A fitted model's guesses for materials that may not exist (not first-principles results).

Si₂₃Zn₃ in No. 223 was studied in ML-DFT (r2SCAN), where its root-mean-square Fermi velocity equals 3.3 ×10⁵ m/s.
CaSe3Bi in Imma was studied in ML-DFT (r2SCAN), where its root-mean-square Fermi velocity equals 5.8 ×10⁵ m/s.
Within ML-r²SCAN+rVV10, AuSe₄Sn₃ in No. 160 is found to have a root-mean-square Fermi velocity of 4.1 ×10⁵ m/s.
Within ML-DFT (r2SCAN), FrMoN₅Sc₄ in No. 6 is found to have a root-mean-square Fermi velocity of 3.7 ×10⁵ m/s.
Within ML-DFT (r2SCAN), AsBRh₃Sr in No. 63 is found to have a root-mean-square Fermi velocity of 3.6 ×10⁵ m/s.
CaCuNiPd in No. 160 was studied in ML-DFT (r2SCAN), where its root-mean-square Fermi velocity equals 4.9 ×10⁵ m/s.
MoPd₂ in No. 62 was studied in ML-DFT (r2SCAN), where its root-mean-square Fermi velocity equals 3.8 ×10⁵ m/s.
Within ML-DFT (r2SCAN), CrMnS₄Ti in No. 8 is found to have a root-mean-square Fermi velocity of 1.5 ×10⁵ m/s.
Rh₃ScY₂ in No. 65 was studied in ML-DFT (r2SCAN), where its root-mean-square Fermi velocity equals 6.1 ×10⁵ m/s.
La2Ir5C4 in Fmmm was studied in ML-DFT (r2SCAN), where its root-mean-square Fermi velocity equals 3.4 ×10⁵ m/s.
Ag₅GaLa₆ in No. 65 was studied in ML-DFT (r2SCAN), where its root-mean-square Fermi velocity equals 3.7 ×10⁵ m/s.
Within ML-r²SCAN+rVV10, YbTe2 in P4/nmm is found to have a root-mean-square Fermi velocity of 3.3 ×10⁵ m/s.
Mg2GeC in P63/mmc was studied in ML-DFT (r2SCAN), where its root-mean-square Fermi velocity equals 9 ×10⁵ m/s.
Within ML-DFT (r2SCAN), Ni₉Sc₂Sr in No. 166 is found to have a root-mean-square Fermi velocity of 2.4 ×10⁵ m/s.
Within ML-r²SCAN+rVV10, AuBiTi in No. 166 is found to have a root-mean-square Fermi velocity of 3.9 ×10⁵ m/s.
Ga₄Ni₃Sb in No. 123 was studied in ML-DFT (r2SCAN), where its root-mean-square Fermi velocity equals 7.6 ×10⁵ m/s.